Approximate values from a learned model for real and hypothetical materials:

Formula; Symmetry; Functional; Workfunction [eV]
SrNi2P2(101); No. 123; ML-r2SCAN meta-GGA; 4.26